{"compound": "amorphous S₄₅Li₃₁Se₂₄", "method": "ML-r2SCAN+rVV10", "remark": "a learned potential made the glass", "per-atom formation energy [eV/atom]": -0.49}
{"compound": "amorphous Ge41Co26Nb17Si16 oxide", "method": "ML-r2SCAN+rVV10", "remark": "a learned potential made the glass", "per-atom formation energy [eV/atom]": -2.17}
{"compound": "amorphous Fe69Hf17Ta8Mo6", "method": "ML-DFT (r2SCAN)", "remark": "a learned potential made the glass", "per-atom formation energy [eV/atom]": 0.10}
{"compound": "amorphous SiO₂-Al₂O₃-Ta₂O₅ (molar ratio 65.8:24.8:9.4)", "method": "ML-r2SCAN+rVV10", "remark": "a learned potential made the glass", "per-atom formation energy [eV/atom]": -3.02}
{"compound": "amorphous S₇₈As₁₃Te₉", "method": "ML-r2SCAN+rVV10", "remark": "a learned potential made the glass", "per-atom formation energy [eV/atom]": 0.07}
{"compound": "amorphous Te₅₇Se₂₅Ge₁₈", "method": "ML-r2SCAN+rVV10", "remark": "a learned potential made the glass", "per-atom formation energy [eV/atom]": 0.00}
{"compound": "amorphous Se₇₅Ge₂₁Si₄", "method": "ML-r2SCAN+rVV10", "remark": "a learned potential made the glass", "per-atom formation energy [eV/atom]": -0.16}
{"compound": "amorphous Zn67Al15Sn12Ga6 oxide", "method": "ML-r2SCAN+rVV10", "remark": "a learned potential made the glass", "per-atom formation energy [eV/atom]": -1.89}